Output of a DFT surrogate for materials that may not exist (not simulated directly)

* AlNi₄B₃ (#221): ML-r2SCAN, quasi-harmonic to first order r²SCAN orientation-averaged coefficient of linear thermal expansion at 300 K 11 10⁻⁶/K
* LaGa₀.₂₅Y₀.₇₅O₃–LaScO₃ heterointerface, (001) orientation, at the in-plane lattice constant of BiScO₃: an ML model of a dielectric-dependent hybrid + spin-orbit coupling (remark: this method failed a lab check) conduction band offset of LaScO₃ with respect to LaGa₀.₂₅Y₀.₇₅O₃ -0.3 eV